Estimates, from a fitted model

Columns: ML-estimated band gap [eV]; ML-estimated polycrystalline shear modulus [GPa]; ML-estimated bulk modulus [gigapascals]; ML-estimated volume per atom [Å³ per atom]
In₂Ag₂Te₀.₉₂Mo₀.₀₈Se₃ = 1.12 13 41 28
tetragonal Cu₂Zn₀.₉Cd₀.₁SnS₄ (#82) = 1.50 29 70 20
CsAlSn₂Se₆ = 2.11 12 20 31
ZnTe₀.₀₄Se₀.₉₆ = 2.56 29 63 23
LaNa(TeO₄)₂ = 3.54 38 90 13.8
Sr₅Zr₃TiWO₁₅ = 2.90 80 160 13.2
Y0.5Tm1.5EuO4 = 2.53 65 130 14.6
Sn0.1472Pb0.4417Cd0.292Sr0.119F2 = 4.99 22 55 15.5
EuGa₂O₄ = 2.70 44 90 14.2
CaAlZn₂N₃ = 2.67 90 140 11.9
ZnCdO₂ = 2.72 37 130 12.9
BaGaAsO = 1.42 34 62 22
MnAsS₃ = 2.10 20 32 21
NaAuBr₄ = 1.97 5.1 14 30
Na0.85Li0.15Br = 6.82 12 21 26
CdGa2SiAs4 (I-42m) = 1.44 39 75 23
hexagonal La₃WBr₃O₅.₇S₀.₃ (#176) = 3.25 36 78 17.8
cubic Si₀.₇Sn₀.₃ (#227) = 0.78 47 76 24
monoclinic Li₂Hg₀.₁Zn₀.₉SnS₄ (#7) = 2.76 19 43 21
BaLa₂B₄O₁₀ = 6.28 43 100 12.3
Ca5Si2As6 (Pbam) = 1.13 33 56 24
Al₂SiAg₂Te₃.₆Se₂.₄ = 1.99 17 37 27
KCuRhS₃ = 0.91 23 51 20
Pr₂B₆Ir₆Pb₃O₃₀ = 1.04 44 110 12.4
GaYTe3 = 0.84 16 30 32
Li₂Hg₃S₄ = 2.15 18 39 21
Yb₁.₉₆Ce₀.₀₄O₃ = 4.90 65 150 14.2
Ba2YScS5 = 2.58 32 57 26
Rb₁.₂Cs₀.₈NaFeCl₆ = 2.21 9 20 28
Ru₀.₈₇Ir₀.₁₃O₂ = 0.54 100 280 10.5
In₁.₁₉Al₀.₈₁HgSe₄ = 1.87 18 37 27
BaMn(PO₄)₂ = 2.18 38 68 13.0